Machine-learning estimates, not calculations

Compound, Space group, Case, Theory, Result
InP, -, "Pd_i [+2], zinc-blende", ML-estimated HSE06, diffusion barrier 0.88 eV
In2O3, -, "-1 state of Nb_In–V_In pair, bixbyite", ML-predicted r2SCAN, hopping barrier for long-range diffusion 3.07 eV
bixbyite Y2O3, -, interstitial Si atoms with charge +2, estimated r2SCAN, rate-limiting migration barrier 1.51 eV
BAs, F-43m, "interstitial Se diffusion, zinc-blende, charge 0", ML-r2SCAN, rate-limiting migration barrier 1.7 eV
SiC, F-43m, "Fe on C moving with a neighbouring V_C, q = +2, 3C", ML-r2SCAN, rate-limiting migration barrier 5.85 eV
ZnO, P63mc, "In interstitial in the +3 charge state, wurtzite", estimated HSE06, activation energy for migration 1.15 eV
CaF2, Fm-3m, "Ta migration by the interstitial mechanism, fluorite-type, charge +5", ML-predicted HSE06, migration barrier 2.78 eV
Al2O3, R-3c, "mobile interstitial Se in charge state +2, corundum", ML-predicted r2SCAN, migration barrier 2.4 eV
InGaZnO4, P2/m, "interstitial H diffusion, ordered crystalline, charge -1", estimated r2SCAN, migration energy 0.92 eV
YOF, R-3m, "antimony migration by the interstitial mechanism, rhombohedral, charge +5", ML-predicted r2SCAN, rate-limiting migration barrier 2.67 eV
ZrO2, -, "Zn interstitial in the 0 charge state, tetragonal", ML-r2SCAN, migration barrier 1.24 eV
HfO2, -, "N_O bound to a nearest-neighbour O vacancy, q = +3, monoclinic", ML-predicted HSE06, migration enthalpy 2.01 eV
GeO2, -, "Nb atom at an interstitial site in the 0 charge state, α-quartz", ML-predicted r2SCAN, long-range migration barrier 1.07 eV
ZnSe, -, "Sn interstitial in the +2 charge state, zinc-blende", surrogate HSE06, activation energy for migration 1.02 eV
orthorhombic Si2N2O, -, Ta(i) carrying total charge 0, ML-estimated r2SCAN, diffusion barrier 0.93 eV
La2O3, P-3m1, "substitutional Ta on the La sublattice diffusing with a La vacancy in the -1 charge state, hexagonal", ML-estimated r2SCAN, migration barrier 2.12 eV
Y3Al5O12, Ia-3d, "W atom at an interstitial site in charge state +1, garnet", estimated HSE06, long-range migration barrier 1.26 eV
WC-type TaN, -, Ta-site F with an adjacent Ta vacancy, estimated r2SCAN, hopping barrier for long-range diffusion 3.41 eV
hcp Ti, -, H_Ti + V_Ti complex, ML-estimated r2SCAN, migration barrier 0.83 eV
BeO, -, "Ba_Be–V_Be pair carrying total charge -2, wurtzite", estimated HSE06, diffusion barrier 2.63 eV
SiGe, -, "interstitially diffusing Nb in the +1 charge state, ordered zinc-blende", estimated HSE06, kinetic barrier to long-range diffusion 1.87 eV
Ta, Im-3m, "interstitial fluorine diffusion, bcc", ML-predicted r2SCAN, activation energy for migration 0.79 eV
Al, Fm-3m, "Sb hopping via vacancies, fcc, on Al's site, paired with a vacancy of Al", ML-predicted r2SCAN, migration barrier 0.92 eV
MoS2, -, "Bi on interstitial sites carrying total charge +1, bulk 2H", ML-r2SCAN, hopping barrier for long-range diffusion 1.2 eV
β-Si3N4, -, Sr_i^+2, ML-predicted HSE06, long-range migration barrier 0.19 eV
YF3, -, "N_F-V_F pair in charge state -1, orthorhombic", ML-predicted r2SCAN, migration energy 0.87 eV
Si, -, "Mn in interstitial configuration [+2], diamond-cubic", surrogate r2SCAN, migration energy 0.84 eV
diamond, -, Hf_C + V_C complex [0], surrogate r2SCAN, migration energy 9.33 eV
SnO2, P42/mnm, "interstitial W with charge +4, rutile", ML-predicted r2SCAN, kinetic barrier to long-range diffusion 1.73 eV
zinc-blende GaSb, -, Ag_Ga–V_Ga complex carrying total charge -2, estimated HSE06, kinetic barrier to long-range diffusion 1.71 eV
bulk hexagonal BN, -, interstitial Al atoms in the 0 charge state, ML-predicted HSE06, rate-limiting migration barrier 0.37 eV
zinc-blende AlAs, -, interstitially diffusing Ga in the +1 charge state, ML-predicted r2SCAN, hopping barrier for long-range diffusion 1.15 eV